Estimates, from a fitted model

For each compound: ML-estimated bulk modulus [gigapascals]; ML-estimated heat conductivity [W/(m K)]
Ni0.85Co0.1V1.9Se4 81, 2.2
GaCoTe3 38.8, 2.3
CrAl (Pm-3m) 124, 28
Ti0.75Nb0.25C0.876 246, 36
Mg2VRh0.05Ir4.95Si2 231, 8
RbI3 (Pnma) 6.4, 0.42
Rb3FeAsCO7 40.6, 1.3
C3O4 12.0, 4.2